1. TiS₂ (titanium sulfide) in R3̄m, Al-for-Ti substitution, in the growth regime where the defect forms most readily: ML-r2SCAN+rVV10 with HSE06 band edges (remark: further charges may be stable) defect formation energy with E_F halfway between the VBM and CBM 0.73 eV
2. Bi2S3 in R-3m, S on Bi's site, in the growth that favours it most: ML-r2SCAN+rVV10 with HSE06 band edges (remark: further charges may be stable) defect formation energy with E_F halfway between the VBM and CBM 1.19 eV
3. B₆HfO₁₈Sr₇ in R3̄, B vacancy, in the growth regime where the defect forms most readily: ML-r2SCAN with HSE06 band edges (remark: further charges may be stable) defect formation energy with E_F halfway between the VBM and CBM 2.61 eV
4. HfV₂O₆ (hafnium vanadium oxide) in C2/m, H in an interstitial position: an ML model of the study of a defect (r2SCAN, against HSE06's band edges, with one trapped carrier's self-interaction removed) (remark: further charges may be stable) defect formation enthalpy at mid-gap E_F under the growth conditions most favourable to the defect 0.56 eV
5. Cu₂Ga₂S₃Te in C2, H in an interstitial position, in the growth regime where the defect forms most readily: ML-r2SCAN with HSE06 band edges (remark: further charges may be stable) defect formation energy with E_F halfway between the VBM and CBM 1.85 eV
6. HgBe₂S₃ (mercury beryllium sulfide) in Cc, Sr-for-Hg substitution: an ML model of the study of a defect (r2SCAN+rVV10, against HSE06's band edges) (remark: further charges may be stable) defect formation enthalpy at mid-gap E_F under the growth conditions most favourable to the defect 1.81 eV
7. As₃Ba₃OTa in Pnma, K-for-Ba substitution: an ML model of the study of a defect (r2SCAN+rVV10, against HSE06's band edges, with one trapped carrier's self-interaction removed) (remark: further charges may be stable) defect formation enthalpy at mid-gap E_F under the growth conditions most favourable to the defect 0.45 eV
8. Br₆CsGeSb in P312, S-for-Br substitution: an ML model of the study of a defect (r2SCAN+rVV10, against HSE06's band edges, with one trapped carrier's self-interaction removed) (remark: further charges may be stable) defect formation enthalpy at mid-gap E_F under the growth conditions most favourable to the defect 0.62 eV